Estimated by a model fitted to DFT

## hexagonal Na3As(10-10) deposited on hexagonal AlN(10-10)
ML-r²SCAN+rVV10 results
work of separation: 1.1 J/m²

## tetragonal Sn(110) deposited on trigonal AlPO4(0001)
ML-r²SCAN+rVV10 results
remark: this method failed a lab check: work of separation
work of separation: 0.89 J/m²

## monoclinic HgCdO2(100) deposited on monoclinic MgV2O6(001)
ML-r²SCAN+rVV10 results
work of separation: 0.69 J/m²

## CsCl-type TbMg(110) deposited on tetragonal Co2B(211)
ML-r²SCAN+rVV10 results
work of separation: 3.35 J/m²

## cubic CdSe(110) deposited on rhombohedral RbHoSe2(10-14)
ML-r²SCAN+rVV10 results
work of separation: 0.51 J/m²

## P63/mmc Nb2GaC(0001) on Pnma IrSi(010)
ML-r²SCAN+rVV10 results
work of separation: 5.05 J/m²

## Fm-3m Co2FeGa(100) on Pm-3m HfRu(100)
ML-r²SCAN+rVV10 results
work of separation: 4.79 J/m²

## F-43m InP(110) on P21/c As2Se3(010)
ML-r²SCAN+rVV10 results
work of separation: 0.39 J/m²

## P4/mbm Hf3Ge2(110) on I4/mcm Ta2Ni(211)
ML-r²SCAN+rVV10 results
work of separation: 4.53 J/m²

## tetragonal MnIr(112) deposited on orthorhombic Cu2SnTe3(121)
ML-r²SCAN+rVV10 results
work of separation: 2.19 J/m²

## cubic Fe(110) deposited on tetragonal CdSiAs2(110)
ML-r²SCAN+rVV10 results
remark: this method failed a lab check: work of separation
work of separation: 2.4 J/m²

## B2 NdCd(111) deposited on trigonal AlPO4(0001)
ML-r²SCAN+rVV10 results
remark: this method failed a lab check: work of separation
work of separation: 2.18 J/m²

## P6222 TaGe2(0001) on P63/mmc AuSn(10-10)
ML-r²SCAN+rVV10 results
work of separation: 1.71 J/m²

## tetragonal Ta2B(101) deposited on tetragonal TaO2(101)
ML-r²SCAN+rVV10 results
work of separation: 3.42 J/m²

## cubic YH2(111) deposited on antifluorite Ir2P(110)
ML-r²SCAN+rVV10 results
work of separation: 2.75 J/m²

## rhombohedral KErTe2(11-20) deposited on monoclinic Sc2Si2O7(110)
ML-r²SCAN+rVV10 results
work of separation: 0.59 J/m²

## tetragonal Ta2B(001) deposited on tetragonal TiAlN2(110) [rock salt (100)]
ML-r²SCAN+rVV10 results
work of separation: 3.59 J/m²

## cubic ZrN(100) deposited on cubic Mo3Ge(110)
ML-r²SCAN+rVV10 results
work of separation: 3.23 J/m²

## CsCl-type TiRe(100) deposited on α-Ta(110)
ML-r²SCAN+rVV10 results
work of separation: 5.76 J/m²

## L21 Co2MnGe(100) deposited on rhombohedral Al4C3(0001)
ML-r²SCAN+rVV10 results
remark: this method failed a lab check: work of separation
work of separation: 2.72 J/m²

## trigonal Sb2Te(0001) deposited on trigonal ZrSe2(0001)
ML-r²SCAN+rVV10 results
remark: this method failed a lab check: work of separation
work of separation: 0.28 J/m²

## CuPd(110) coating on NiSi(011)
ML-r²SCAN+rVV10 results
remark: this method has passed no lab check, and failed one on pairs that react
work of separation: 3.56 J/m²

## Pnma SrHfO3(001) on F-43m GaAs(100)
ML-r²SCAN+rVV10 results
work of separation: 1.03 J/m²

## orthorhombic ZrGe2(010) deposited on tetragonal MoO2(001)
ML-r²SCAN+rVV10 results
work of separation: 2.42 J/m²

## cubic CdF2(110) deposited on rhombohedral ZnPdF6(0001)
ML-r²SCAN+rVV10 results
work of separation: 0.43 J/m²

## Pm-3m TaIr3(110) on Pm-3m K3OI(110)
ML-r²SCAN+rVV10 results
remark: this method failed a lab check: work of separation
work of separation: 0.63 J/m²

## tetragonal TiAl3(112) deposited on body-centered cubic K(110)
ML-r²SCAN+rVV10 results
work of separation: 0.84 J/m²

## B2 YbIn(111) deposited on tetragonal Li2CN2(101)
ML-r²SCAN+rVV10 results
remark: this method failed a lab check: work of separation
work of separation: 0.68 J/m²

## NaCl-type PaAs(100) deposited on λ-NdBO3(011)
ML-r²SCAN+rVV10 results
remark: this method failed a lab check: work of separation
work of separation: 1.13 J/m²

## orthorhombic Hf3AlN(001) deposited on cubic Fe(110)
ML-r²SCAN+rVV10 results
work of separation: 3.85 J/m²

## orthorhombic ScGe(111) deposited on matlockite-type BaHCl(001)
ML-r²SCAN+rVV10 results
remark: this method failed a lab check: work of separation
work of separation: 0.55 J/m²

## hexagonal ZrB2(0001) deposited on orthorhombic FeB(110)
ML-r²SCAN+rVV10 results
work of separation: 4.13 J/m²